Q: What does ML-r²SCAN+rVV10 with HSE06 band edges give for the RbAu (100)/AlInP2 (001) [zincblende (100)] interface, lattice match 2?
A: The valence band step from AlInP2 to RbAu is 0.34 eV.

Q: What does ML-r2SCAN meta-GGA give for the Mo2C/ZnO (10-10) interface?
A: The areal energy density of the interface is 1.68 J m-2.

Q: What does ML-r2SCAN meta-GGA give for a (001)-oriented Y6Mg6N4S7Br2F2 surface in C2/m?
A: The ionization potential is 5.85 eV.

Task: estimate the ML-HSE06 + spin-orbit coupling result for the AlAs/Al0.3125Ga0.6875As0.875Sb0.125 heterojunction grown on GaAs(110) (remark: this method failed a lab check).
Answer: valence band step from Al0.3125Ga0.6875As0.875Sb0.125 to AlAs -0.66 eV